Estimated by a model fitted to DFT

Within ML-predicted r2SCAN+rVV10, Ni3C(11-23) on top of As(0001) is found to have an interface separation energy of 1.75 J m-2. I41/a SrWO4(101) on I-42d ZnGeAs2(101) was studied in ML-predicted r2SCAN+rVV10, where its interface separation energy equals 0.43 J m-2. Within ML-predicted r2SCAN+rVV10, ScSi(010) on top of Ti5Si3(10-11) is found to have an interface separation energy of 2.8 J m-2. Within ML-predicted r2SCAN+rVV10, LaS(100) on top of AgBr(110) (remark: this method failed a lab check: work of separation) is found to have an interface separation energy of 1.06 J m-2. Within ML-predicted r2SCAN+rVV10, Fm-3m LiBr(110) on Cmcm Sr2Ta2O7(010) is found to have an interface separation energy of 0.67 J m-2. NbO(110) on top of BaNbO3(110) was studied in ML-predicted r2SCAN+rVV10, where its interface separation energy equals 2.44 J m-2. Sc2Se3(001) on top of BeTe(110) was studied in ML-predicted r2SCAN+rVV10, where its interface separation energy equals 0.97 J m-2. Within ML-predicted r2SCAN+rVV10, Zr2Ni(101) on top of TaRuSb(110) (remark: this method failed a lab check: work of separation) is found to have an interface separation energy of 3.54 J m-2. Fm-3m PbTe(110) on F-43m BAs(110) was studied in ML-predicted r2SCAN+rVV10, where its interface separation energy equals 0.95 J m-2. Fm-3m Ag(110) on P21/c NdSe2(100) was studied in ML-predicted r2SCAN+rVV10 (remark: this method failed a lab check: work of separation), where its interface separation energy equals 1.04 J m-2. IrGe(101) on top of BaMoO4(101) was studied in ML-predicted r2SCAN+rVV10 (remark: this method failed a lab check: work of separation), where its interface separation energy equals 0.51 J m-2. Within ML-predicted r2SCAN+rVV10, NbAs2(20-1) on top of PtSi(011) is found to have an interface separation energy of 1.83 J m-2. Pm-3m LaCd(100) on F-43m SiC(100) was studied in ML-predicted r2SCAN+rVV10 (remark: this method failed a lab check: work of separation), where its interface separation energy equals 4.31 J m-2. Within ML-predicted r2SCAN+rVV10, Zr5Al3C(0001) on top of GaGeTe(0001) (remark: this method failed a lab check: work of separation) is found to have an interface separation energy of 1.46 J m-2. PrMg(100) on top of Nb4AlC3(0001) was studied in ML-predicted r2SCAN+rVV10, where its interface separation energy equals 2.77 J m-2. Within ML-predicted r2SCAN+rVV10, InTe(100) on top of Ca4As2O(001) (remark: this method failed a lab check: work of separation) is found to have an interface separation energy of 0.89 J m-2. Within ML-predicted r2SCAN+rVV10, Ta2GaC(0001) on top of AgI(111)B (remark: this method failed a lab check: work of separation) is found to have an interface separation energy of 2.11 J m-2. Within ML-predicted r2SCAN+rVV10, Pt(111) on top of Zr2Si(001) is found to have an interface separation energy of 5.6 J m-2. Within ML-predicted r2SCAN+rVV10, Im-3m Ta(111) on Fm-3m PtIn2(111) is found to have an interface separation energy of 3.96 J m-2. Within ML-predicted r2SCAN+rVV10, the Pd(001)–LiF(110) interface (remark: this method failed a lab check: a work of adhesion's change between two substrates) is found to have a work of interfacial separation per unit area of 0.64 J m-2. ThSe(100) on top of CaHBr(001) was studied in ML-predicted r2SCAN+rVV10 (remark: this method failed a lab check: work of separation), where its interface separation energy equals 0.3 J m-2. TiRu(111) on top of FeNi3(111) was studied in ML-predicted r2SCAN+rVV10, where its interface separation energy equals 4.31 J m-2. Zr5Si3(10-10) on top of NbGa3(112) was studied in ML-predicted r2SCAN+rVV10, where its interface separation energy equals 3.5 J m-2. Ta(110) on top of Pb2O3(100) was studied in ML-predicted r2SCAN+rVV10 (remark: this method failed a lab check: work of separation), where its interface separation energy equals 3.69 J m-2. Within ML-predicted r2SCAN+rVV10, the Ba(110)–rutile-structured SiO2(100) interface (remark: this method failed a lab check: a work of adhesion's change between two substrates) is found to have a work of interfacial separation per unit area of 0.99 J m-2. Within ML-predicted r2SCAN+rVV10, As2Se3(010) on top of KErS2(10-14) is found to have an interface separation energy of 0.38 J m-2. Within ML-predicted r2SCAN+rVV10, Pt2Si(112) on top of Ta3B2(111) is found to have an interface separation energy of 4.14 J m-2. Within ML-predicted r2SCAN+rVV10, I41/a SrMoO4(001) on R-3 La4Ti3O12(10-14) is found to have an interface separation energy of 1.07 J m-2. NdHg(110) on top of LuIr2(110) was studied in ML-predicted r2SCAN+rVV10, where its interface separation energy equals 3.12 J m-2. Au(110) on top of Ag2BaSnS4(100) was studied in ML-predicted r2SCAN+rVV10 (remark: this method failed a lab check: work of separation), where its interface separation energy equals 0.94 J m-2. Within ML-predicted r2SCAN+rVV10, InGaAs2(100) [zincblende (110)] on top of RbErS2(10-14) is found to have an interface separation energy of 0.56 J m-2. Ta(111) on top of Ag(110) was studied in ML-predicted r2SCAN+rVV10, where its interface separation energy equals 3.31 J m-2.